ML estimates for real and hypothetical materials:

ML-r2SCAN predicts that NbAu2 on 4H-SiC(0001) has an interface energy per unit area of 1.8 J m-2.
ML-r2SCAN predicts that Hg2CdO2(SO4) (space group P-1) has a B_0 of 56 GPa.
ML-r²SCAN with HSE06's shift gives amorphous Hf72Ti15La9Nb4 oxide (remark: a learned potential made the glass; this method failed a lab check) an estimated Tauc optical gap of 4.4 eV.
ML-r2SCAN predicts that the (01-12) facet of ZnTi8Mg4Ca3O24 (space group R3, no. 146) has a surface energy γ of 1.2 J m-2.
ML-r²SCAN+rVV10 with HSE06 band edges predicts that Al3Sc(111) on LaAlO3(11−20) (rhombohedral perovskite structure) has a φ_Bn of 1.1 eV.
ML-r²SCAN+rVV10 gives R-3m Y2C(10-14) on Pnma LaYO3(100) (remark: this method failed a lab check) a work of interfacial separation of 1.5 J m-2.
ML-r²SCAN+U predicts that the (110) facet of AcY3O6 (space group Cmc21, no. 36) (from the bulk band edges) has an ionization potential (IP) of 5.0 eV.
ML-r²SCAN+rVV10 predicts that MgLi2CsSbSe4 (space group P42/nmc, no. 137) has an isotopically pure average lattice thermal conductivity at room temperature (r2SCAN, BTE) of 1.2 W/m·K.
ML-r2SCAN gives the (10-10) facet of Cu11YbLi2Ba4 (space group P63/mmc, no. 194) a surface energy γ of 0.6 J m-2.
ML-r²SCAN+U predicts that the (31-1) facet of PuBiBa2O6 (space group C2/m, no. 12) (from the bulk band edges) has an ionization potential (IP) of 4.9 eV.
ML-r²SCAN+rVV10 gives Pm-3m CsHgF3(110)/P4/nmm NaMgAs(001) (remark: this method failed a lab check) a work of interfacial separation of 1.0 J m-2.
ML-r²SCAN+rVV10 with HSE06 band edges gives Pa-3 MgSe2(110) on Cmcm CaPtO3(110) a barrier height for holes going from MgSe2 to CaPtO3 of 0.1 eV.